Rough figures, taken from calculations and perturbed at random

Q: What does approximate HSE06 give for the Be_Ga-Zr_Ga complex in beta-gallia (#12)?
A: The donor level (+1/0) above Ev is 0.37 eV.

Q: What does approximate HSE06 give for Mg on Ti's site in anatase TiO2 (I41/amd) (remark: the host may rearrange around Mg_Ti(+2); the host may rearrange around Mg_Ti(+1))?
A: The double donor level (+2/+1) above Ev is 0.65 eV.

Task: estimate the approximate HSE06 result for the P_Ge-V_Ge complex in diamond-cubic germanium (#227).
Answer: acceptor level (0/-1) above Ev 0.53 eV

Q: What does approximate HSE06 give for the Ge_Al-Ti_Al complex in corundum (aluminium oxide)?
A: The transition level (+1/-1) above Ev is 5.22 eV.

Task: estimate the approximate HSE06 result for the Ge_Si-Pt_Si complex in diamond cubic elemental silicon (#227).
Answer: acceptor level (0/-1) above Ev 1.03 eV

Task: estimate the approximate HSE06 result for the W_Hf-V_O complex in hafnium zirconate (HfZrO4) (#7) (ordered alloy phase).
Answer: donor level (+1/0) above Ev 4.05 eV

Task: estimate the approximate HSE06 result for the V_N defect in c-boron nitride (remark: v_N can rearrange into a lower defect).
Answer: triple donor level (+3/+2) above Ev 0.61 eV